Machine-learning estimates, not calculations

Within ML-predicted HSE06, one Ge atom in place of a host Ga atom adjacent to Si on the O sublattice in beta-Ga2O3 (C2/m) is found to have a Fermi-level-dependent binding energy at the host's own trapped hole's level of -1.29 eV.
A complex of Ge substituting for In and one Sn atom in place of a host In atom at nearest-neighbour separation in CuAu-I ordered InGaAs2 (P-4m2) (an ordered alloy) was studied in surrogate HSE06, where its binding energy at E_F = the valence band's top equals -0.3 eV.